Surrogate-model predictions

{"compound": "zinc-blende ZnTe", "system": "W substituting Zn and migrating via a Zn vacancy, q = -1", "method": "surrogate r2SCAN", "migration barrier [eV]": 1.65}